Estimates from a network trained on simulations (not calculations)

## orthorhombic ZrPtGe(001) grown on tetragonal Bi2O2Se(103)
ML-r2SCAN+rVV10 results
shortest distance across the interface: 1.99 Å